{"formula": "Sr2Pd(N3)4", "sg": "P21/c", "xc": "ML-HSE", "predicted minimum vertical gap between the valence and conduction bands [eV]": 3.02}
{"formula": "CsScO2", "sg": "Pbcm", "xc": "ML-HSE", "predicted minimum vertical gap between the valence and conduction bands [eV]": 5.23}
{"formula": "MgGa2SnO6", "sg": "R-3m", "xc": "ML-r²SCAN", "predicted minimum vertical gap between the valence and conduction bands [eV]": 2.66}
{"formula": "NaLi4La4AgB6O18", "sg": "C2/c", "xc": "ML-HSE", "predicted minimum vertical gap between the valence and conduction bands [eV]": 5.14}
{"formula": "BaSrLa4Pt2O10", "sg": "Pnma", "xc": "ML-HSE", "predicted minimum vertical gap between the valence and conduction bands [eV]": 3.69}
{"formula": "Li3SrOsN3", "sg": "R-3", "xc": "ML-r²SCAN", "predicted minimum vertical gap between the valence and conduction bands [eV]": 0.50}
{"formula": "TlBi2O4Cl", "sg": "P4/mmm", "xc": "ML-r²SCAN", "predicted minimum vertical gap between the valence and conduction bands [eV]": 2.09}
{"formula": "Ag2HgSiS4", "sg": "Pmn21", "xc": "ML-r2SCANh", "predicted minimum vertical gap between the valence and conduction bands [eV]": 1.73}
{"formula": "K7Sr2H11", "sg": "C2/m", "xc": "ML-r2SCAN+rVV10", "predicted minimum vertical gap between the valence and conduction bands [eV]": 3.45}
{"formula": "Ga12Sn3Sb6Te2Se", "sg": "R3m", "xc": "ML-r2SCAN+rVV10", "predicted minimum vertical gap between the valence and conduction bands [eV]": 0.24}
{"formula": "HfMg6Sn3S4O10", "sg": "I4/mmm", "xc": "ML-HSE", "predicted minimum vertical gap between the valence and conduction bands [eV]": 2.67}
{"formula": "RbMgAs", "sg": "P4/nmm", "xc": "ML-r2SCAN+rVV10", "predicted minimum vertical gap between the valence and conduction bands [eV]": 1.72}